Estimated by a model fitted to DFT

{"formula": "4H-SiC", "case": "In substituting for C next to substitutional O on the C sublattice", "xc": "ML-estimated HSE06", "remark": "shallow levels aren't counted", "+1/-1 level, VBM-referenced [eV]": 2.42}
{"formula": "rhombohedral LaAlO3", "sg": "R-3c", "case": "1NN complex of the F interstitial with Sr on the La sublattice", "xc": "estimated HSE06", "remark": "shallow levels aren't counted", "ε(0/-1) above the valence band maximum [eV]": 0.82}
{"formula": "tetragonal rutile SnO2", "case": "nearest-neighbor pair of a hydrogen interstitial and substitutional sodium on the tin sublattice", "xc": "estimated HSE06", "stabilization energy of the pair in Na_Sn(-1) + H_i(+1) → Na_Sn–H_i(0) [eV]": 1.4}
{"formula": "monoclinic HfO2", "case": "first-neighbour pair formed by substitutional Y on the Hf site and a single Na interstitial", "xc": "estimated HSE06", "remark": "shallow levels aren't counted", "transition level above valence band (+1/0) [eV]": 0.29}
{"formula": "2H-MoS2", "sg": "P63/mmc", "case": "Sn on the Mo site beside substitutional Sc on the Mo sublattice", "xc": "ML-HSE06", "pair binding energy at total charge -3 [eV]": -0.55}
{"formula": "zinc-blende GaAs", "case": "copper substituting for gallium next to rhenium substituting for gallium", "xc": "ML-HSE06", "remark": "shallow levels aren't counted", "transition level for +1/0 relative to the VBM [eV]": 0.06}
{"formula": "wurtzite BeO", "case": "Mg_Be-Cl_i pair", "xc": "surrogate HSE06", "remark": "shallow levels aren't counted", "ε(-1/-3) above the valence band maximum [eV]": 8.97}
{"formula": "wurtzite ZnO", "case": "Re_Zn-Si_Zn pair", "xc": "ML-predicted HSE06", "E_B (neutral) [eV]": -0.98}
{"formula": "α-quartz SiO2", "sg": "P3221", "case": "F on O's site next to interstitial N", "xc": "surrogate HSE06", "remark": "shallow levels aren't counted", "+2/+1 charge-state transition energy above the VBM [eV]": 0.58}
{"formula": "β-Si3N4", "case": "nearest-neighbour pair of the Mg_Si substitutional defect and one Y atom in place of a host Si atom", "xc": "estimated HSE06", "binding energy (positive if they attract) (Mg_Si(-1) + Y_Si(0) → Mg_Si–Y_Si(-1)) [eV]": 0.64}
{"formula": "rutile GeO2", "case": "P substituting for O next to Ti on the Ge site", "xc": "ML-predicted HSE06", "association energy for P_O(+3) + Ti_Ge(0) → P_O–Ti_Ge(+3) [eV]": 0.41}
{"formula": "α-Al2O3", "case": "complex of the F-on-O substitution and one O atom in an interstitial position at nearest-neighbour separation", "xc": "ML-estimated HSE06", "binding energy with the Fermi level at the conduction band's bottom [eV]": 1.06}
{"formula": "Hf0.5Zr0.5O2 in hafnia's polar orthorhombic form, with Hf and Zr in alternate (001) planes", "case": "cadmium atom occupying a hafnium site beside carbon replacing an oxygen atom", "xc": "ML-estimated HSE06", "remark": "shallow levels aren't counted", "+2/0 level relative to the VBM [eV]": 3.43}
{"formula": "wurtzite GaN", "sg": "P63mc", "case": "C_N-N_i complex", "xc": "surrogate HSE06", "remark": "shallow levels aren't counted", "location of ε(+4/+3) above the valence band edge [eV]": 0.33}
{"formula": "anatase (TiO2)", "case": "F on O's site next to interstitial C", "xc": "ML-predicted HSE06", "binding energy (positive if they attract) (F_O(+1) + C_i(-1) → F_O–C_i(0)) [eV]": 0.28}
{"formula": "silicon", "case": "Ag on Si's site next to interstitial Li", "xc": "ML-HSE06", "remark": "shallow levels aren't counted", "transition level below conduction band (-1/-2) [eV]": 0.02}
{"formula": "bixbyite Y2O3", "case": "vacancy of Y next to interstitial C", "xc": "ML-HSE06", "complex binding energy for total charge +2 [eV]": 5.11}
{"formula": "zinc-blende ZnTe", "case": "W substituting for Zn next to interstitial F", "xc": "ML-predicted HSE06", "binding energy for W_Zn(+2) + F_i(-1) → W_Zn–F_i(+1) [eV]": 0.85}
{"formula": "Si2N2O", "sg": "Cmc21", "case": "substitutional Sn on the Si site and As on the O sublattice on neighbouring sites", "xc": "ML-predicted HSE06", "binding energy (positive if they attract) (Fermi level at mid-gap) [eV]": 0.32}
{"formula": "fluorite CeO2", "case": "W in place of one Ce atom next to an extra, interstitial Cr atom", "xc": "ML-HSE06", "remark": "shallow levels aren't counted", "thermodynamic +5/+4 level above the valence band [eV]": 1.57}
{"formula": "zinc-blende CdTe", "sg": "F-43m", "case": "B on Cd's site next to Cd on Te's site", "xc": "estimated HSE06", "complex binding energy for total charge +3 [eV]": -0.25}
{"formula": "SiGe, ordered as zinc blende (the real alloy is random)", "case": "Zn at a site normally held by Ge next to Zn at a site normally held by Ge", "xc": "surrogate HSE06", "remark": "shallow levels aren't counted", "-2/-3 ionization level above the VBM [eV]": 0.37}
{"formula": "2H-WS2", "sg": "P63/mmc", "case": "Cl_S-Si_S complex", "xc": "estimated HSE06", "remark": "shallow levels aren't counted", "position of the 0/-1 level above the VBM [eV]": 0.78}
{"formula": "wurtzite AlN", "sg": "P63mc", "case": "Fe at a site normally held by Al and a single P atom replacing Al on neighbouring sites", "xc": "estimated HSE06", "binding energy of the -3 complex [eV]": -0.13}